Surrogate-model predictions

{"compound": "4H-carborundum", "space_group": "P63mc", "system": "Si-vacancy-assisted migration of Si-site Lu, -2 charge state", "method": "ML-predicted HSE06", "migration barrier [eV]": 3.63}